Estimates, from a fitted model

# ML-estimated atomic volume Ω [Å³]; ML-estimated compression modulus [GPa]; ML-estimated melting temperature [kelvin]; ML-estimated rigidity modulus [GPa]
Ni5Cr4I2O12 11.71, 129, 1900, 61
KYP2O6 (#14) 14.91, 54, 1400, 27.0
AsPSe7F6 22.2, 14.2, 450, 7.2
cadmium ruthenium fluoride (CdRuF6) 14.02, 21.4, 810, 15.4
SrGeS3 (#62) 24.5, 38.5, 1200, 19.7
intermetallic MnPd2 14.94, 142, 1600, 58
Sr3Nd2Si3O12 13.34, 117, 2000, 60
Co6Ge2B 10.78, 209, 1400, 81
Na4RuN6O12 12.78, 24.9, 560, 12.1
FeSn2(CS)6 21.3, 19.0, 780, 11.0
KMgCO3F 12.47, 65, 1300, 36.1
C10Br7SrF2N2O2 21.0, 10.5, 550, 4.48
Pb2SO4 16.63, 33.4, 1000, 15.5
Eu3Rh8Sn6 19.39, 120, 1600, 51
zinc holmium telluride (ZnHo2Te4) 31.6, 41.1, 1500, 19.9
Al2Fe3Si3S12 (#230) 18.30, 65, 1300, 35.7
holmium zinc phosphide (HoZnP) 19.34, 86, 1800, 59
Li4Cu4Cl10O 19.14, 23.8, 640, 10.8
Cu9Ge4Rh 12.94, 135, 1100, 46.3
strontium barium palladium fluoride (Sr0.02Ba0.98PdF6) (#166) 14.30, 47.5, 910, 21.6
Cs0.8Rb1.2NaCeCl6 32.5, 18.9, 970, 9.3
intermetallic Yb4Ni7Ga6 15.81, 104, 1300, 40.1
Dy(FeSi3)4 13.55, 154, 1500, 111
Ho2CuSc8O16 11.72, 175, 2200, 78